compound & symmetry & method & result \\
\hline
Ba2Pd2Cu & Immm & ML-r²SCAN & reflectance (550 nm) 42.5 % \\
Zr8Ti10Nb2Si7Ge11 & R3m & ML-r²SCAN & Young's modulus 220 GPa \\